Estimated by a model fitted to DFT

An I substitutional on O paired with a Mg substitutional on La (IO–MgLa) in hexagonal La2O3 was studied in ML-predicted DFT-HSE06 (remark: shallow levels aren't counted), where its (+6/+4) transition level above the valence band equals 0.32 eV.
Within ML-DFT-HSE06, an In substitutional on Zr paired with a Ti substitutional on Zr (InZr–TiZr) in monoclinic ZrO2 (remark: shallow levels aren't counted) is found to have a (+1/0) donor level above the valence band of 0.49 eV.
Within surrogate DFT-HSE06, Li on Si's site next to interstitial Cl in diamond cubic Si (Fd-3m) (remark: shallow levels aren't counted) is found to have a (+1/0) donor level above the valence band of 0.17 eV.
A Ta substitutional on Ce paired with a Zn substitutional on Ce (TaCe–ZnCe) in ceria (CeO2) was studied in surrogate DFT-HSE06 (remark: shallow levels aren't counted), where its (−1/−2) double acceptor level above the valence band equals 3.47 eV.
A Cu interstitial paired with a Li interstitial (Cu(i)–Li(i)) in monoclinic HfO2 was studied in surrogate DFT-HSE06 (remark: shallow levels aren't counted), where its (+4/+3) transition level above the valence band equals 0.46 eV.
Within estimated DFT-HSE06, a F substitutional on N paired with a Cu interstitial (F(N)–Cu(i)) in wurtzite GaN (P63mc, hexagonal) (remark: shallow levels aren't counted) is found to have a (+1/−1) transition level above the valence band of 3.17 eV.
A C-on-Si antisite paired with a Pt substitutional on C (CSi–PtC) in 4H-SiC was studied in estimated DFT-HSE06 (remark: shallow levels aren't counted), where its (+2/+1) double donor level above the valence band equals 0.78 eV.
Within ML-predicted DFT-HSE06, a Se substitutional on O paired with a W substitutional on Al (SeO–WAl) in α-Al2O3 (R-3c, rhombohedral) (remark: shallow levels aren't counted) is found to have a (−1/−2) double acceptor level above the valence band of 7.19 eV.
Within ML-DFT-HSE06, a Mg substitutional on Si paired with a Ta substitutional on Si (MgSi–TaSi) in beta-Si3N4 (remark: shallow levels aren't counted) is found to have a (+1/0) donor level above the valence band of 0.34 eV.
A vacancy of N next to interstitial Fe in wurtzite AlN (P63mc) was studied in ML-DFT-HSE06 (remark: shallow levels aren't counted), where its (+1/0) donor level above the valence band equals 3.72 eV.
Within surrogate DFT-HSE06, a F substitutional on N paired with a K substitutional on B (FN–KB) in cubic BN (F-43m, cubic) (remark: shallow levels aren't counted) is found to have a (0/−1) acceptor level above the valence band of 4.49 eV.
Within ML-predicted DFT-HSE06, a F substitutional on As paired with a Be interstitial (F(As)–Be(i)) in ZB GaAs (remark: shallow levels aren't counted) is found to have a (+2/0) transition level above the valence band of 0.56 eV.
Substitutional Mg paired with a Ni interstitial (Mg(C)–Ni(i)) in cubic C (Fd-3m, cubic) was studied in ML-estimated DFT-HSE06 (remark: shallow levels aren't counted), where its (+1/0) donor level above the valence band equals 1.57 eV.
A Nb substitutional on W paired with an Y substitutional on W (NbW–YW) in tungstenite (WS2) (P63/mmc, hexagonal) was studied in surrogate DFT-HSE06 (remark: shallow levels aren't counted), where its (−1/−2) double acceptor level above the valence band equals 0.81 eV.
A Cu substitutional on Zn paired with a Te substitutional on O (CuZn–TeO) in B4 ZnO was studied in ML-predicted DFT-HSE06 (remark: shallow levels aren't counted), where its (+2/+1) double donor level above the valence band equals 0.32 eV.
Within estimated DFT-HSE06, a S substitutional on O paired with a K interstitial (S(O)–K(i)) in rutile GeO2 (P42/mnm, tetragonal) (remark: shallow levels aren't counted) is found to have a (+3/+1) transition level above the valence band of 0.56 eV.
A Mg substitutional on Si paired with a S substitutional on O (MgSi–SO) in hafnon (HfSiO4) was studied in ML-predicted DFT-HSE06 (remark: shallow levels aren't counted), where its (+2/0) transition level above the valence band equals 2.27 eV.
La on Mg's site next to Mn on Mg's site in MgO (Fm-3m) was studied in ML-DFT-HSE06 (remark: shallow levels aren't counted), where its (+2/+1) double donor level above the valence band equals 1.99 eV.
Within estimated DFT-HSE06, an As substitutional on Hf paired with a Ge substitutional on Hf (AsHf–GeHf) in monoclinic ordered Hf0.5Zr0.5O2 (Pc, monoclinic) (ordered alloy) (remark: shallow levels aren't counted) is found to have a (−1/−3) transition level above the valence band of 4.32 eV.
Within ML-DFT-HSE06, Al on Si's site next to interstitial Li in alpha-quartz SiO2 (P3221) (remark: shallow levels aren't counted) is found to have a (0/−2) transition level above the valence band of 7.54 eV.
A N substitutional on O paired with a S substitutional on O (NO–SO) in c-In2O3 was studied in ML-estimated DFT-HSE06 (remark: shallow levels aren't counted), where its (+1/−1) transition level above the valence band equals 2.43 eV.
A Ga substitutional on Si paired with an O substitutional on Si (GaSi–OSi) in zinc-blende Si0.5Ge0.5 (ordered alloy) was studied in estimated DFT-HSE06 (remark: shallow levels aren't counted), where its (+1/0) donor level above the valence band equals 0.46 eV.
Within ML-DFT-HSE06, interstitial Co next to interstitial H in zinc-blende InP (F-43m) (remark: shallow levels aren't counted) is found to have a (+2/0) transition level above the valence band of 0.78 eV.
A Lu substitutional on La paired with a Si substitutional on La (LuLa–SiLa) in rhombohedral AlLaO3 was studied in ML-predicted DFT-HSE06 (remark: shallow levels aren't counted), where its (+2/+1) double donor level above the valence band equals 0.23 eV.
A vacancy of Ca next to interstitial Cu in CaF2 (Fm-3m) was studied in surrogate DFT-HSE06 (remark: shallow levels aren't counted), where its (+1/0) donor level above the valence band equals 1.73 eV.
A Si substitutional on Cu paired with a Si substitutional on Cu (SiCu–SiCu) in cuprite Cu2O was studied in ML-predicted DFT-HSE06 (remark: shallow levels aren't counted), where its (+1/0) donor level above the valence band equals 0.99 eV.
Within ML-estimated DFT-HSE06, a C substitutional on Ga paired with a Ca substitutional on Ga (CGa–CaGa) in monoclinic Ga2O3 (remark: shallow levels aren't counted) is found to have a (+2/+1) double donor level above the valence band of 0.37 eV.